# Properties predicted by machine learning for known or invented materials (not first-principles results)

When Cmce BaSiN2(010) on R-3m La2GeI2(0001) is calculated with ML-r2SCAN+rVV10 (remark: this method failed a lab check), the work of separation is 0.38 J/m².
We ran ML-r2SCAN+rVV10 on the Fd-3m PrMg2(100)/Cm AlGa3N4(010) [wurtzite (11-20)] interface (remark: this method failed a lab check) and found that its work of separation is 2.29 J/m².